Approximate values from a learned model for materials that may not exist

ML-r2SCAN meta-GGA run on B10Ba2H2Li2O19 [C2, #5], absolute temperature 300 K finished: anharmonic phonon line width in % of frequency (heat-capacity-weighted average) = 2.3
ML-r2SCAN meta-GGA run on Al5P3Se3 [Pmm2, #25] finished: largest longitudinal piezoelectric voltage constant = 27 mV m/N
ML-r2SCAN meta-GGA run on GdO6SnTa [Cmc21, #36] finished: cell volume per atom = 13 Å³/atom
ML-r2SCAN meta-GGA run on LaO6Rh2Sr [Pmn21, #31] finished: cell volume per atom = 12 Å³/atom
ML-r2SCAN meta-GGA run on CuH4Rh [Cmmm, #65] finished: interband ε2 at 0.75 eV = 14
ML-r2SCAN meta-GGA run on Cu21Mn3RhZn7Zr14 [P4/mmm, #123] finished: P-wave velocity VP = 5.0 km s⁻¹
ML-r2SCAN meta-GGA run on Al6GaCo3Sb3Te2 [Amm2] finished: absorptive part ε2 of the complex permittivity for 633 nm light = 17
ML-r2SCAN+rVV10 run on C11H12O7Te [P21/m, #11] finished: density of states effective mass for electrons = 6 m0
ML-revTPSS run on Ca6PdIn3 [P21/m] finished: cell volume per atom = 29 Å³/atom
ML-r2SCAN+rVV10 run on CZn [Pc, #7] finished: D(EF) = 0.12 per eV per atom
ML-r2SCAN meta-GGA run on In2PdPt [P3112, #151] finished: ħω_p (max) = 5.1 eV
ML-r2SCAN meta-GGA run on MgS4Sc8 [P4/nmm, #129] finished: interband ε2 at 2 eV = 12